Estimates for ideal, clean interfaces

According to surrogate r²SCAN+rVV10, a BaPd(010)/copper vanadium selenide (110) stack (remark: this method failed a lab check: work of separation) has a separation work of 1.4 J/m^2.
At the surrogate r²SCAN+rVV10 level, Pm-3m TaIr3(100) on Fdd2 Ba3P4(110) (remark: this method failed a lab check: work of separation) shows a separation work of 2.7 J/m^2.
At the surrogate r²SCAN+rVV10 level, a Ru2Si(100)/magnesium indium sulfide (100) stack (remark: this method failed a lab check: work of separation) shows a separation work of 2.2 J/m^2.
According to surrogate r²SCAN+rVV10, a LaRh(001)/zirconium ditelluride (0001) stack has a separation work of 1.31 J/m^2.
At the surrogate r²SCAN+rVV10 level, a trinickel silicide (100)/dirhodium phosphide (111) stack shows a separation work of 3.63 J/m^2.
At the surrogate r²SCAN+rVV10 level, P63/mmc Mg(10-10) on P4/mbm Mo3B2(100) shows a separation work of 2.74 J/m^2.
According to surrogate r²SCAN+rVV10, a HoNiSb(110)/cubic zinc sulfide (110) stack has a separation work of 1.07 J/m^2.
According to surrogate r²SCAN+rVV10, a MgBe2N2(10-11)/magnesium oxide (100) stack has a separation work of 1.71 J/m^2.
At the surrogate r²SCAN+rVV10 level, a platinum monogermanide (001)/dititanium nitride (111) stack shows a separation work of 3.17 J/m^2.
According to surrogate r²SCAN+rVV10, Fd-3m Si(111) on Pnma PbCl2(001) has a separation work of 0.99 J/m^2.
At the surrogate r²SCAN+rVV10 level, a nickel germanide (001)/tetragonal molybdenum dioxide (001) stack shows a separation work of 1.45 J/m^2.
At the surrogate r²SCAN+rVV10 level, a diplatinum silicide (112)/TiTc(100) stack shows a separation work of 3.71 J/m^2.
According to surrogate r²SCAN+rVV10, I4/mmm In(001) on P-3m1 BaMg2Sb2(0001) (remark: this method failed a lab check: work of separation) has a separation work of 0.71 J/m^2.
At the surrogate r²SCAN+rVV10 level, a niobium diselenide (0001)/yttrium diboride (10-11) stack shows a separation work of 1.66 J/m^2.
At the surrogate r²SCAN+rVV10 level, a Co2FeAl(111)/bismuth diselenide (10-1) stack (remark: this method failed a lab check: work of separation) shows a separation work of 2.94 J/m^2.
According to surrogate r²SCAN+rVV10, Pm-3m SrHg(100) on I-4 ZnIn2Se4(100) (remark: this method failed a lab check: work of separation) has a separation work of 1.8 J/m^2.